These calculated values have been blurred a little, so none is exact.

Approximate r2SCAN+rVV10 with HSE06 band edges | a bilayer with Mo0.25W0.75Te2 on top of MoTeS (remark: unreliable, as it has next to no gap; this method failed a lab check: barrier for holes) | valence band offset (bottom layer relative to the top layer) | about -1.11 eV
Q: What is the approximate r2SCAN+rVV10 with HSE06 band edges valence band offset (bottom layer relative to the top layer) for a bilayer with SnSb2Te4 on top of Bi2Se3 (remark: unreliable, as it has next to no gap; this method failed a lab check: barrier for holes)? A: about -0.33 eV.
Within the approximate r2SCAN+rVV10 with HSE06 band edges approximation, the valence band offset (bottom layer relative to the top layer) for a bilayer with CdCl2 on top of In2Se3-oct (remark: this method failed a lab check: barrier for holes) takes the value 1.89 eV.
For the valence band offset (bottom layer relative to the top layer) of a bilayer with phosphorene on top of GaSe (remark: this method failed a lab check: barrier for holes), approximate r2SCAN+rVV10 with HSE06 band edges yields about -1.53 eV.
For a system consisting of a bilayer with phosphorene on top of PbBi2Te4 (remark: this method failed a lab check: barrier for holes), the approximate r2SCAN+rVV10 with HSE06 band edges valence band offset (bottom layer relative to the top layer) is about 0.17 eV.
Note on a bilayer with MoSi2N4 on top of MgAl2Se4 (remark: this method failed a lab check: barrier for holes): valence band offset (bottom layer relative to the top layer) with approximate r2SCAN+rVV10 with HSE06 band edges is 0.47 eV.
What does approximate r2SCAN+rVV10 with HSE06 band edges give for the valence band offset (bottom layer relative to the top layer) of a bilayer with Mo0.25W0.75Se2 on top of ZrS2 (remark: this method failed a lab check: barrier for holes)? about -0.9 eV.
Next is a bilayer with BN on top of LaOI (remark: this method failed a lab check: barrier for holes), where approximate r2SCAN+rVV10 with HSE06 band edges puts the valence band offset (bottom layer relative to the top layer) at about -0.35 eV.
The approximate r2SCAN+rVV10 with HSE06 band edges functional places the valence band offset (bottom layer relative to the top layer) for MoSe2 on HfS2 (remark: this method failed a lab check: barrier for holes) at about -0.94 eV.
The valence band offset (bottom layer relative to the top layer) for a bilayer with PtSTe on top of InSe (remark: this method failed a lab check: barrier for holes), according to approximate r2SCAN+rVV10 with HSE06 band edges, is about -1.8 eV.
With approximate r2SCAN+rVV10 with HSE06 band edges, the valence band offset (bottom layer relative to the top layer) for a bilayer with GaS on top of PbFI (remark: this method failed a lab check: barrier for holes) is -0.2 eV.
For a bilayer with WSi2N4 on top of MoTeSe (remark: this method failed a lab check: barrier for holes), the approximate r2SCAN+rVV10 with HSE06 band edges valence band offset (bottom layer relative to the top layer) is about 0.5 eV.
The valence band offset (bottom layer relative to the top layer) for a bilayer with BiOCl on top of MoS2 (remark: this method failed a lab check: barrier for holes), according to approximate r2SCAN+rVV10 with HSE06 band edges, is 2.4 eV.
This section concerns SnSe on GaSe (remark: this method failed a lab check: barrier for holes), whose valence band offset (bottom layer relative to the top layer) in approximate r2SCAN+rVV10 with HSE06 band edges is about -1.8 eV.
